These notes report only estimates from a machine-learned model of what the named methods would give, not calculations or measurements. Some random noise has been added.

The predicted binding energy Eb (neutral defects, positive = bound) for La on Ge's site next to interstitial Fe in diamond-cubic Ge (Fd-3m), using ML-predicted HSE06 hybrid DFT, is about 2.26 eV.
In the case of the Vac$_{Sr}$-Au$_{i}$ complex in antiferrodistortive strontium titanate, the binding energy (positive if they attract) (between neutral defects) from ML-predicted HSE06 hybrid DFT is 3.82 eV.
For a layer of Pd(001) on a substrate of W-terminated W2B(001) with 1.3e15 atoms/cm² of O sandwiched between them (remark: not checked against measurements), the ML-predicted r2SCAN meta-GGA relaxed work of separation (impurity left on the energetically preferred surface) is about 1.07 J/m2.
Applied to the defect in diamond cubic Si (Fd-3m) made by adding one Mn atom in an interstitial position to the dopant-decorated vacancy GeV, ML-predicted HSE06 hybrid DFT gives the capture energy (drop in energy on adding one neutral interstitial to the neutral cluster) as 3.5 eV.
Within the ML-predicted r2SCAN meta-GGA approximation, the best-site segregation energy (interface minus semiconductor interior) for the Zn-on-Si substitution at the SiGe(100) face beneath a layer of La0.6Sc0.4O1.5 (remark: an idealized interface; a learned potential made the glass) takes the value -0.4 eV.
